Machine-learning estimates, not calculations

Compound	Method	Remark	Result
NiF2(100) (P42/mnm)/PrN(100) (Fm-3m) junction	ML-r2SCAN+rVV10	-	work of interfacial separation 0.78 J/m2
LiBr(110) (Fm-3m)/HfO2(010) (Pbca) junction	ML-r2SCAN+rVV10	-	work of interfacial separation 1.32 J/m2
I4/mmm Rb2HgO2(001) on P-4m2 InGaAs2(001) [zincblende (100)]	ML-r2SCAN+rVV10	-	work of interfacial separation 0.64 J/m2
Ba2Nb5O9(001) (P4/mmm)/NdS(100) (Fm-3m) junction	ML-r2SCAN+rVV10	-	work of interfacial separation 2.03 J/m2
Nb(100) (Im-3m)/MgPd(110) (Pm-3m) junction	ML-r2SCAN+rVV10	-	work of interfacial separation 2.94 J/m2
Ru(0001) (P63/mmc)/AgInO2(01-12) (R-3m) junction	ML-r2SCAN+rVV10	this method failed a lab check: work of separation	work of interfacial separation 1.94 J/m2
Sb(01-15) (R-3m)/CaCl2(100) (Pnnm) junction	ML-r2SCAN+rVV10	this method failed a lab check: work of separation	work of interfacial separation 0.18 J/m2
I4/mmm TiH2(112) on F-43m AlSb(110)	ML-r2SCAN+rVV10	this method failed a lab check: work of separation	work of interfacial separation 1.27 J/m2
Mo3Al2C(100) (P4132)/PdGa(100) (P213) junction	ML-r2SCAN+rVV10	-	work of interfacial separation 3.17 J/m2
MoP2(010) (Cmc21)/GaS(0001) (P63/mmc) junction	ML-r2SCAN+rVV10	this method failed a lab check: work of separation	work of interfacial separation 0.23 J/m2
P-3m1 Ni2In3(0001) on Pnnm PtGe2(110)	ML-r2SCAN+rVV10	-	work of interfacial separation 1.79 J/m2
R-3m As(0001) on Pm-3n Nb3Te(111)	ML-r2SCAN+rVV10	-	work of interfacial separation 2.73 J/m2
film of Ni(001) on W5Si3(101)	ML-r2SCAN+rVV10	this method has passed no lab check, and failed one on pairs that react	work of separation (WoS) 4.62 J/m2
I4/mmm In(110) on P63/mmc AuSn(10-11)	ML-r2SCAN+rVV10	-	work of interfacial separation 1.41 J/m2
P42/mnm Ti2N(210) on Pnma CuSbS2(001)	ML-r2SCAN+rVV10	this method failed a lab check: work of separation	work of interfacial separation 3.46 J/m2
MoSi2(001) (I4/mmm)/TiSe(10-10) (P63/mmc) junction	ML-r2SCAN+rVV10	-	work of interfacial separation 1.41 J/m2
In(101) (I4/mmm)/BeS(100) (F-43m) junction	ML-r2SCAN+rVV10	this method failed a lab check: work of separation	work of interfacial separation 0.65 J/m2
Pm-3n W(100) on P2/c ScTaO4(010)	ML-r2SCAN+rVV10	this method failed a lab check: work of separation	work of interfacial separation 2.2 J/m2
I4/mmm La2BiO2(103) on Fm-3m La(100)	ML-r2SCAN+rVV10	-	work of interfacial separation 1.58 J/m2
TiSi2(021) (Cmcm)/CaIn2P2(10-10) (P63/mmc) junction	ML-r2SCAN+rVV10	this method failed a lab check: work of separation	work of interfacial separation 1.02 J/m2
Hf3Al3C5(0001) (P63/mmc)/B6P(0001) (R-3m) junction	ML-r2SCAN+rVV10	this method failed a lab check: work of separation	work of interfacial separation 3.38 J/m2
CuS2(110) (Pa-3)/InGaO3(0001) (P63/mmc) junction	ML-r2SCAN+rVV10	this method failed a lab check: work of separation	work of interfacial separation 0.81 J/m2
TaC(100) (Fm-3m)/CaO2(001) (I4/mmm) junction	ML-r2SCAN+rVV10	this method failed a lab check: work of separation	work of interfacial separation 4.49 J/m2
Co2Si(001) (Pnma)/Cu2SnTe3(101) (Imm2) junction	ML-r2SCAN+rVV10	-	work of interfacial separation 2.13 J/m2